These calculated values have been blurred a little, so none is exact

Silicon in place of one hafnium atom beside carbon in place of one oxygen atom in ferroelectric orthorhombic HfO2 was studied in approximate HSE06 (remark: some electrons of C_O–Si_Hf(-4) may be the host's own), where its binding energy evaluated at the conduction band's bottom equals 0.14 eV.